Estimates, from a fitted model

# ML-estimated polycrystalline bulk modulus [gigapascals]; ML-estimated Debye θ [K]; ML-estimated enthalpy of formation [eV/atom]
Fe₂NiSi₀.₈₅Sr₀.₁₅ is 160 433 -0.30
Cs3Ba2AlTe5 is 16.5 122 -1.45
FeAgH3I4Br3 is 13.5 119 -0.41
Sn₀.₁₆Ge₀.₈₄Se is 33.9 208 -0.30
Eu2Si2O7 is 129 429 -3.37
Rb₄Ta₂SPBr₁₆ is 10.6 112 -1.28
Ag₃VSe₄ is 23.9 148 -0.34
BaYb2S4 is 64 253 -2.29